Surrogate-model predictions

* c-Si, C substitutional paired with an Ag substitutional (C_Si–Ag_Si): ML-estimated HSE06 binding energy for p-type limit, E_F = E_v (positive = bound) 0.72 eV
* zinc-blende GaAs (F-43m), F on As's site next to Si on Ga's site: surrogate HSE06 binding energy for n-type limit, E_F = E_c (positive = bound) 1.28 eV
* zinc-blende GaSb (F-43m, No. 216), Ti-on-Ga substitution paired with a C-on-Ga substitution (Ti_Ga–C_Ga): ML-estimated HSE06 binding energy for C_Ga⁺ + Ti_Ga⁺ -> (C_Ga–Ti_Ga)²⁺ (positive = bound) -0.11 eV
* hexagonal GaN, Zn-on-Ga substitution paired with a Cu-on-Ga substitution (Zn_Ga–Cu_Ga): ML-predicted HSE06 binding energy for neutral defects (positive = bound) 0.43 eV
* α-Al2O3, C-on-Al substitution paired with an Ag-on-Al substitution (C_Al–Ag_Al): ML-estimated HSE06 binding energy for neutral defects (positive = bound) 4.93 eV
* 3C-SiC (F-43m), vacancy of C next to interstitial Cl: surrogate HSE06 binding energy for neutral defects (positive = bound) 3.5 eV
* C (Fd-3m), Mg on C's site next to interstitial Mn: ML-estimated HSE06 binding energy for Mg_C²⁻ + Mn_i⁺ -> (Mg_C–Mn_i)⁻ (positive = bound) 4.02 eV
* zinc-blende Si0.5Ge0.5, interstitial O paired with interstitial K (O_i–K_i), ordered arrangement of the alloy atoms: ML-HSE06 binding energy for neutral defects (positive = bound) 0.35 eV
* zinc-blende ZnSe, Hf-on-Zn substitution paired with a Cl-on-Se substitution (Hf_Zn–Cl_Se): surrogate HSE06 binding energy for Cl_Se⁺ + Hf_Zn⁰ -> (Cl_Se–Hf_Zn)⁺ (positive = bound) 0.42 eV
* bixbyite In2O3 (Ia-3, No. 206), P-on-O substitution paired with a Ga-on-In substitution (P_O–Ga_In): estimated HSE06 binding energy for Ga_In⁰ + P_O⁻ -> (Ga_In–P_O)⁻ (positive = bound) 0.52 eV
* zircon-type ZrSiO4, interstitial Fe paired with a Ni-on-Si substitution (Fe_i–Ni_Si): ML-HSE06 binding energy for p-type limit, E_F = E_v (positive = bound) -0.05 eV
* h-BN (P63/mmc), Mo on B's site next to interstitial H: ML-HSE06 binding energy for Mo_B⁰ + H_i⁻ -> (Mo_B–H_i)⁻ (positive = bound) 1.44 eV
* rutile SnO2, Mg-on-Sn substitution paired with a Be-on-Sn substitution (Mg_Sn–Be_Sn): ML-HSE06 binding energy for n-type limit, E_F = E_c (positive = bound) -1.42 eV
* monoclinic HfO2 (P21/c), vacancy of Hf next to interstitial Cu: surrogate HSE06 binding energy for V_Hf⁴⁻ + Cu_i²⁺ -> (V_Hf–Cu_i)²⁻ (positive = bound) 4.4 eV
* hexagonal La2O3 (P-3m1), Zn on La's site next to Zr on La's site: ML-HSE06 binding energy for neutral defects (positive = bound) 4.36 eV
* ordered Hf0.5Zr0.5O2 (Pc, No. 7), interstitial Na paired with an Al-on-Zr substitution (Na_i–Al_Zr), ordered arrangement of the alloy atoms: estimated HSE06 binding energy for Al_Zr⁻ + Na_i⁺ -> (Al_Zr–Na_i)⁰ (positive = bound) 0.85 eV